ML-r²SCAN+rVV10 gives BL NbHfTe₄ (remark: this method failed a lab check) an interfacial work of separation of 0.362 J/m².
ML-r²SCAN+rVV10 gives bilayer Ni2PSe2 (remark: this method failed a lab check) an interfacial work of separation of 0.366 J/m².